Surrogate-model predictions

crystal; theory; remark; W_sep [J/m²]
Zr9S2(001) (I41/amd)/V5Si3(100) (I4/mcm) interface; ML-r²SCAN+rVV10; -; 4.22
Ag(111) on Nb-ended NbB2(0001) (aluminium diboride structure); ML-r²SCAN+rVV10; this method has passed no lab check, and failed one on pairs that react; 3.29
P-6m2 NbN(10-10) on I-42d CuBS2(103); ML-r²SCAN+rVV10; this method failed a lab check: work of separation; 0.71
Ce(111) on CaO(001) (rock salt structure); ML-r²SCAN+rVV10; this method failed a lab check: a work of adhesion's change between two substrates; 1.01